Machine-learning estimates, not calculations

ML-estimated r2SCAN+rVV10 gives Ce (001) in contact with wurtzite-structured AlN (10−10) (remark: this method failed its lab check) a reversible work per unit area to separate the interface into two free surfaces of 2.24 J m⁻².